Estimates, from a fitted model

For each compound: ML-estimated band gap [electronvolts]; ML-estimated enthalpy of formation [eV per atom]; ML-estimated highest phonon frequency [wavenumbers]; ML-estimated volume modulus [gigapascals]
O$_{0.7}$S$_{0.3}$ | 4.1 -1.2 1356 7.9
YB(AsO$_4$)$_2$ | 5.4 -2.3 1073 112
In$_2$Au$_3$Se$_7$I | 1.2 -0.26 238 27.9
In$_2$CuS$_4$ | 1.1 -0.64 347 69
MgAl$_2$Se$_2$O$_2$ | 4.1 -2.3 732 75
Sr2ZnAsN | 1.3 -0.9 571 58
Mg$_{0.3}$Ce$_{0.7}$TiTe$_3$ (R-3, #148) | 0.08 -1.1 262 46.6
CeZn$_9$Cl$_3$O$_9$ | 3.6 -2.0 678 88
Gd$_3$FeO$_6$ | 3.3 -3.3 661 148
SrLiB$_5$O$_9$ | 6.2 -2.8 1556 55
Cs0.6Li1.4Te | 3.2 -1.2 313 19.1
Ag3Cr2P3S12 | 1.5 -0.49 617 32.3
Gd$_2$Zr$_2$S$_2$O$_5$ | 3.2 -3.4 630 129
CaTa1.4P0.6V2O11 | 2.6 -2.8 1092 77
Sb$_{12}$Zn$_3$Bi$_4$As$_{12}$Se$_9$ | 0.64 -0.17 233 42.8
Li$_2$ZrTe$_3$ | 0.80 -1.1 289 30.7
La$_2$NCl$_{2.92}$Br$_{0.08}$ (Ibam, #72) | 4.2 -2.5 461 51
Hg$_2$GeS$_{3.6}$O$_{0.4}$ | 2.1 -0.40 571 42.4
HfS$_8$Sn$_3$ | 1.8 -0.8 348 37.8
CeRb$_2$P$_2$S$_7$ | 2.4 -1.3 606 20.8
CdNaO$_4$Ta | 4.1 -2.4 783 108
Te$_{2.8}$Ga$_2$Se$_{0.2}$ | 1.1 -0.55 256 33.1
YbRbLaFeS$_5$ | 1.2 -1.8 381 45.1
YIn$_3$S$_6$ | 1.3 -1.1 344 69